AlUO3 (space group P-31m)
functional: ML-r²SCAN
mean lattice thermal conductivity with one isotope of each element at 300 K by the Boltzmann equation in r2SCAN: 12 W/(m K)

Ge1 Mn3 O8 (space group P6<sub>3</sub>mc), 300 K
functional: ML-r2SCAN+U
isotopically pure lattice thermal conductivity: 32 W/(m K)

Ag1 Bi1 La2 S5 (space group Pnma)
functional: ML-r²SCAN
mean lattice thermal conductivity with one isotope of each element at 300 K by the Boltzmann equation in r2SCAN: 0.9 W/(m K)

O8 P2 Pd1 Sr1 (space group R-3), 300 K
functional: ML-r²SCAN
isotopically pure lattice thermal conductivity: 2.9 W/(m K)

Fe1 In2 S2 Se2 (space group C2), 300 K
functional: ML-r2SCAN+rVV10
isotopically pure lattice thermal conductivity: 5 W/(m K)

AgSbS (space group P213)
functional: ML-r2SCAN+rVV10
mean lattice thermal conductivity with one isotope of each element at 300 K by the Boltzmann equation in r2SCAN: 0.7 W/(m K)

Na2 Sb1 Te4 Y1 (space group P2/m)
functional: ML-r2SCAN+rVV10
mean lattice thermal conductivity with one isotope of each element at 300 K by the Boltzmann equation in r2SCAN: 1.4 W/(m K)

Cl1 Ga1 Te1 (space group Pnnm), 300 K
functional: ML-r2SCAN+rVV10
isotopically pure lattice thermal conductivity: 2.3 W/(m K)